Properties predicted by machine learning for real and hypothetical materials (not simulated directly):

Calculations on ZnAl10O16 in Cm with ML-r²SCAN yield an electron effective mass m* of 0.4 m₀.
Calculations on Sr<sub>3</sub>WN<sub>4</sub> in C2/c with ML-r²SCAN yield an electron effective mass m* of 0.9 m₀.
With ML-r²SCAN+rVV10, we obtain for RbCdRuCl<sub>6</sub> in C2 an electron effective mass m* of 19 m₀.
Calculations on AgCoInF6 in P-31c with ML-r²SCAN+U yield an electron effective mass m* of 0.5 m₀.
Calculations on HfP2Se6 in R3 with ML-r²SCAN+rVV10 yield an electron effective mass m* of 1.5 m₀.
With ML-r²SCAN+rVV10, we obtain for LaAg<sub>5</sub>S<sub>4</sub> in C2/m an electron effective mass m* of 0.23 m₀.
With ML-r²SCAN+rVV10, we obtain for Na<sub>2</sub>U<sub>2</sub>MoSe<sub>6</sub> in C2/m an electron effective mass m* of 2.3 m₀.
With ML-HSE06 with spin-orbit coupling where it matters, over all directions, we obtain for Al<sub>8</sub>Ga<sub>7</sub>Sb<sub>4</sub>As<sub>11</sub> in P1 (carriers: electrons) an electron effective mass m* of 0.21 m₀.
Calculations on PbMg23Zn8S32 in P-42m with ML-r²SCAN yield an electron effective mass m* of 0.4 m₀.
With ML-r²SCAN+rVV10, we obtain for C8H14O4 in P21/c an electron effective mass m* of 4 m₀.
With ML-r²SCAN+rVV10, we obtain for C12H12N2O2S in P-1 an electron effective mass m* of 6 m₀.
With ML-r²SCAN, we obtain for V<sub>4</sub>In<sub>6</sub>SiRuO<sub>16</sub> in P-3m1 an electron effective mass m* of 2.3 m₀.
With ML-r²SCAN, we obtain for KCaReO5 in Cmcm an electron effective mass m* of 2.2 m₀.
Calculations on NaInSSe in I2<sub>1</sub>2<sub>1</sub>2<sub>1</sub> with ML-r²SCAN+rVV10 yield an electron effective mass m* of 0.26 m₀.
With ML-r²SCAN+U+rVV10, we obtain for K<sub>5</sub>Ce<sub>3</sub>Tl<sub>6</sub>CrBr<sub>22</sub> in P2<sub>1</sub>/c an electron effective mass m* of 32 m₀.
With ML-r²SCAN, we obtain for WO2(SeO3) in Cc an electron effective mass m* of 1.6 m₀.
Calculations on Na<sub>3</sub>AgTe<sub>2</sub>Pd<sub>2</sub>O<sub>12</sub> in P-1 with ML-r²SCAN yield an electron effective mass m* of 4 m₀.
Calculations on LiLaYAgSe<sub>4</sub> in C2/c with ML-r²SCAN yield an electron effective mass m* of 0.7 m₀.
With ML-r²SCAN+rVV10, we obtain for Na6MnSe4 in P63mc an electron effective mass m* of 0.3 m₀.
With ML-r²SCAN+rVV10, we obtain for In<sub>4</sub>SnTe<sub>4</sub> in I-43m an electron effective mass m* of 0.19 m₀.
With ML-r²SCAN, we obtain for K<sub>2</sub>CaH<sub>4</sub> in I4/mmm an electron effective mass m* of 0.8 m₀.
With ML-r²SCAN, we obtain for Sr<sub>8</sub>P<sub>3</sub>NF<sub>4</sub> in P2<sub>1</sub> an electron effective mass m* of 0.4 m₀.
With ML-r²SCAN+rVV10, we obtain for Mn<sub>15</sub>TiO<sub>17</sub> in Pmm2 an electron effective mass m* of 0.5 m₀.
With ML-r²SCAN+rVV10, we obtain for K<sub>3</sub>Ag<sub>3</sub>Ta<sub>2</sub>S<sub>8</sub> in C2/c an electron effective mass m* of 4 m₀.
Calculations on Ba3CdPtO6 in P21/m with ML-r²SCAN yield an electron effective mass m* of 2.1 m₀.
With ML-r²SCAN+U+rVV10, we obtain for NiIrCl5 in P-1 an electron effective mass m* of 8 m₀.
Calculations on C8H23AgN2O5 in P-1 with ML-r²SCAN+rVV10 yield an electron effective mass m* of 2.4 m₀.
Calculations on Ta<sub>4</sub>Mn<sub>3</sub>Zn<sub>4</sub>GeO<sub>22</sub> in P-3m1 with ML-r²SCAN+U yield an electron effective mass m* of 3 m₀.
With ML-r²SCAN, we obtain for Rb<sub>2</sub>U<sub>2</sub>SiO<sub>8</sub>F<sub>2</sub> in I4<sub>1</sub>/amd an electron effective mass m* of 33 m₀.
Calculations on NaBeH<sub>3</sub> in P2<sub>1</sub>/c with ML-r²SCAN yield an electron effective mass m* of 0.8 m₀.
With ML-r²SCAN+rVV10, we obtain for C<sub>16</sub>H<sub>8</sub>F<sub>6</sub>O<sub>6</sub>Te<sub>2</sub> in P-1 an electron effective mass m* of 4 m₀.
Calculations on RbBaPaS<sub>4</sub> in I4mm with ML-r²SCAN+rVV10 yield an electron effective mass m* of 5 m₀.